Q: What does ML-r²SCAN give for amorphous germanium-carbon-hydrogen (55 at.% Ge, 17 at.% C and 28 at.% H, mass density 2.322 g cm⁻³) (remark: a learned potential made the glass)?
A: The static relative permittivity εr is 16.7.

Q: What does ML-r²SCAN give for the scandium bismuth carbide Sc3BiC3 (space group Cmcm)?
A: The modulus of rigidity is 60 GPa.

Q: What does ML-RPBE give for the (041) surface plane of hafnium palladium nitride Hf3PdN (space group Cmcm)?
A: The H adsorption energy (RPBE) is -0.99 eV.

Task: estimate the ML-HSE result for C18H16N4Au (space group C2/c).
Answer: estimated E_gap 3.10 eV

Q: What does ML-r2SCAN+rVV10 give for a-In0.64Ga0.22Al0.14O1.5 (remark: a learned potential made the glass)?
A: The elastic modulus is 112 GPa.

Task: estimate the ML-r2SCAN+rVV10 result for BaGeAs2 (space group I-42d) (temperature: 300).
Answer: lattice contribution to the thermal conductivity at 300 K (directional average, single isotope per element, r2SCAN + BTE) 0.84 W/m-K

Task: estimate the ML-r2SCAN on a learned potential's paths result for Pt migration by the interstitial mechanism in Ti4Pt5Al (space group P4/mmm) (path: the easiest).
Answer: migration energy 0.58 eV

Q: What does an ML model of a dielectric-dependent hybrid+SOC give for β-Al0.75In0.5Ga0.75O3/β-AlGaO3 grown on β-Al0.75Ga1.25O3(−201) (remark: this method failed a lab check)?
A: The conduction band offset ΔEc (positive if lower in β-Al0.75In0.5Ga0.75O3) is 0.77 eV.

Q: What does an ML model of a dielectric-dependent hybrid+SOC give for KNbO3/BiGaO3 grown on SrTiO3(001) (remark: this method failed a lab check)?
A: The conduction band offset ΔEc (positive if lower in KNbO3) is 1.13 eV.

Q: What does ML-HSE give for Na4Co4AgTe2F21 (space group P-1)?
A: The estimated E_gap is 3.72 eV.

Q: What does ML-r2SCAN+rVV10 on a learned potential's paths give for Hg migration by the vacancy mechanism in Hg3ZnS4 (space group I-42m) (charge: 2, path: the easiest)?
A: The migration energy is 0.84 eV.

Task: estimate the ML-r²SCAN result for OsTaBO6 (space group C2/c).
Answer: estimated E_gap 0.21 eV

Q: What does ML-r2SCAN+U and HSE06 give for BaHf2Ni5C2O14 (space group R-3)?
A: The high-frequency relative permittivity is 3.75.

Q: What does ML-r²SCAN give for intermetallic Mn4Co5Ga(10-11) (space group R-3m)?
A: The workfunction is 4.12 eV.

Task: estimate the ML-HSE06+SOC result for Al0.125Ga0.875P0.6875Sb0.3125/Ge0.75Si0.25 grown on Si(001) (remark: this method failed a lab check).
Answer: valence band offset ΔEv (positive if lower in Si0.25Ge0.75) -0.15 eV

Q: What does an ML model of a learned potential give for a-Si0.88Sr0.12O1.88?
A: The mass per unit volume is 2.48 g/cm³.

Q: What does ML-r2SCANh give for Tl3As3Se4S2 (space group Pc)?
A: The estimated E_gap is 1.78 eV.

Q: What does ML-HSE06+SOC give for In0.25Ga0.75As0.3125Sb0.6875/Al0.75Ga0.25As0.25Sb0.75 on In0.6875Al0.3125Sb(001) (remark: this method failed a lab check)?
A: The conduction band offset ΔEc (positive if lower in In0.25Ga0.75As0.3125Sb0.6875) is 0.77 eV.

Q: What does ML-r²SCAN give for Ta0.84Ni0.16 metallic glass (remark: a learned potential made the glass)?
A: The per-atom formation energy is 0.09 eV atom⁻¹.

Q: What does ML-r2SCAN+rVV10 with HSE06 band edges give for LiTaO3(10−10) with a Pt(111) overlayer?
A: The Schottky barrier height for electrons is 2.26 eV.

Q: What does ML-HSE06+SOC give for Zn0.625Hg0.375S/In0.0625Al0.9375As0.125P0.875 grown on Si(001) (remark: this method failed a lab check)?
A: The valence band offset ΔEv (positive if lower in In0.0625Al0.9375As0.125P0.875) is -0.26 eV.

Q: What does ML-r²SCAN give for intermetallic Ca3Pt3Zn8 (space group Immm)?
A: The estimated E_gap is 0.00 eV.

Q: What does ML-r²SCAN give for MgSc8BiAu2C2 (space group Pm)?
A: The bulk modulus K is 87 GPa.

Task: estimate the ML-r²SCAN result for Al4Ga3FeCuS12 (space group Pnma).
Answer: bulk modulus K 68 GPa

Q: What does ML-r²SCAN give for Na4SiTe4(100) (space group P-43m)?
A: The E_vac − E_VBM is 4.69 eV.

Task: estimate the ML-r2SCAN+rVV10 result for amorphous aluminum lanthanum tantalum oxynitride (La/(Al+La+Ta) = 0.32, Ta/(Al+La+Ta) = 0.11, N/(N+O) = 0.13) (remark: a learned potential made the glass).
Answer: density (d) 5.11 g/cm³

Q: What does ML-r2SCAN+rVV10 with HSE06 band edges give for the SnSe2 monolayer/Tl(0001) interface (remark: this method failed a lab check)?
A: The Schottky barrier height for electrons is 0.04 eV.

Task: estimate the ML-r2SCAN and r2SCAN+rVV10 result for PtAs2S6 (space group C2).
Answer: high-frequency relative permittivity 9.0

Task: estimate the ML-r2SCAN, quasi-harmonic to first order result for Ba2RhN (space group P4/mmm).
Answer: mean linear thermal expansion coefficient at 300 K from r2SCAN 11.5 10⁻⁶/K

Q: What does ML-r²SCAN give for intermetallic Cs2ZnBi(110) (space group Cmcm)?
A: The surface formation energy is 0.17 J/m².

Q: What does ML-RPBE give for the (0001) surface plane of zirconium zinc antimonide Zr5ZnSb3 (space group P6_3/mcm)?
A: The N adsorption energy (RPBE) is -2.20 eV.

Q: What does ML-r2SCAN+U give for Na3Mo(PO4)2 (space group P4_1)?
A: The estimated E_gap is 3.98 eV.